| compound | symmetry | functional | remark | highest-frequency Γ mode without LO–TO splitting [cm^-1] |
|---|---|---|---|---|
| KFO$_{4}$ | I4$_{1}$/a | ML-HSE | without LO-TO splitting | 1216 |
| Cu$_{2}$F$_{5}$ | P$\bar{1}$ | ML-r²SCAN | without LO-TO splitting | 563 |
| KZrVF$_{7}$ | Pnna | ML-r2SCAN+U | without LO-TO splitting | 605 |
| Ba2Gd2Si4O13 | C2/c | ML-r²SCAN | without LO-TO splitting | 1071 |
| Co$_{2}$Ge$_{3}$S$_{3}$ | R$\bar{3}$ | ML-r²SCAN | without LO-TO splitting | 399 |
| NbCo$_{2}$MoO$_{6}$ | R3 | ML-r2SCAN+U | without LO-TO splitting | 728 |
| Sc$_{2}$TiO$_{5}$ | Amm2 | ML-r²SCAN | without LO-TO splitting | 759 |
| ZnHf$_{2}$O$_{5}$ | Cmm2 | ML-r²SCAN | without LO-TO splitting | 765 |
| triclinic ReTiMg₃O₇ | P1̄ | ML-r²SCAN | without LO-TO splitting | 756 |
| Li$_{4}$Sr$_{3}$Ge$_{2}$N$_{6}$ | C2/m | ML-r2SCANh | without LO-TO splitting | 761 |
| anhydrous cadmium sulfate | P2/c | ML-HSE | without LO-TO splitting | 1215 |
| Na2Bi(SO4)F3 | P-1 | ML-r2SCAN+U | without LO-TO splitting | 1114 |
| ordered Cd$_{0.75}$Zn$_{0.25}$S | P$\bar{4}$3m | ML-r2SCAN+rVV10 | without LO-TO splitting | 299 |
| HfTaPd | P1 | ML-r²SCAN | without LO-TO splitting | 200 |
| Na$_{2}$La$_{4}$Sn$_{12}$Rh | I4/mmm | ML-r²SCAN | without LO-TO splitting | 198 |
| Cu$_{2}$SiSeO$_{2}$ | Cm | ML-r2SCAN+rVV10 | without LO-TO splitting | 966 |
| Ba$_{24}$VSi$_{7}$O$_{40}$ | I$\bar{4}$m2 | ML-r2SCAN+U | without LO-TO splitting | 924 |
| BiMgFeGeO$_{6}$ | Pc | ML-r2SCAN+U | without LO-TO splitting | 737 |
| Ba$_{3}$RhN$_{3}$ | P3m1 | ML-r²SCAN | without LO-TO splitting | 752 |
| Cd$_{2}$GeAs$_{4}$ | I4/m | ML-r²SCAN | without LO-TO splitting | 271 |
| CaSn$_{4}$ReIr$_{2}$AlH$_{24}$ | R3m | ML-r²SCAN | without LO-TO splitting | 2355 |
| FeTc(BO$_{3}$)$_{2}$ | R$\bar{3}$ | ML-r2SCAN+U | without LO-TO splitting | 1239 |
| VAg3O5F2 | P21/c | ML-r²SCAN | without LO-TO splitting | 940 |
| Er2MoO6 | C2/c | ML-r2SCANh | without LO-TO splitting | 902 |